Estimated by a model fitted to DFT

Calculations on Si on Ti's site next to interstitial Ni in anatase TiO2 (I41/amd) with ML-HSE06 hybrid DFT (remark: shallow levels aren't counted) yield a transition level above valence band (+1/0) of 3.29 eV.
Calculations on the (N<sub>O</sub>–O<sub>Si</sub>) defect complex in α-quartz silica (P3<sub>2</sub>21, trigonal) with estimated HSE06 hybrid DFT (remark: shallow levels aren't counted) yield a transition level above valence band (+2/+1) of 0.18 eV.
With estimated HSE06 hybrid DFT, we obtain for the (F<sub>O</sub>–Mn<sub>In</sub>) defect complex in bixbyite indium oxide (remark: shallow levels aren't counted) a transition level above valence band (+2/+1) of 0.96 eV.
Calculations on the (Be<sub>Hf</sub>–Be<sub>Hf</sub>) defect complex in baddeleyite-type hafnium oxide with ML-HSE06 hybrid DFT (remark: shallow levels aren't counted) yield a transition level above valence band (0/-1) of 1.68 eV.
Calculations on Ti on Zr's site next to Zn on Zr's site in HfZrO4 (Pc) (an ordered alloy) with ML-HSE06 hybrid DFT (remark: shallow levels aren't counted) yield a transition level above valence band (+2/+1) of 0.45 eV.
Calculations on the (K<sub>Al</sub>–N<sub>O</sub>) defect complex in sapphire (alumina) with ML-estimated HSE06 hybrid DFT (remark: shallow levels aren't counted) yield a transition level above valence band (+4/+3) of 0.51 eV.
With surrogate HSE06 hybrid DFT, we obtain for the (S<sub>O</sub>–Si<sub>Sn</sub>) defect complex in tetragonal rutile tin dioxide (remark: shallow levels aren't counted) a transition level above valence band (+2/0) of 1.61 eV.
With surrogate HSE06 hybrid DFT, we obtain for Cd on Ga's site next to Na on Ga's site in wurtzite GaN (P63mc) (remark: shallow levels aren't counted) a transition level above valence band (+1/0) of 0.1 eV.